Estimates, from a fitted model

For each compound: ML-estimated band-gap energy [eV]; ML-estimated melting point T_m [kelvin]; ML-estimated θ_D [K]
Cu3Zn2In3S8, 1.8, 1300, 280
Co0.98Pd0.02I2, 3.3, 760, 130
R-3m Ag0.95Li0.05ScO2, 4.0, 1900, 360
PbSb₄Te₄S₃, 0.49, 870, 180
BiBrCuO₂, 1.6, 1100, 210
Ag₃SBr₀.₁₇I₀.₈₃, 1.0, 900, 140
YTl₃CrGaSe₆, 1.0, 1100, 170
Te₀.₄₆Ti₁.₅₄O₂.₂₈S₀.₆₆, 1.1, 1600, 360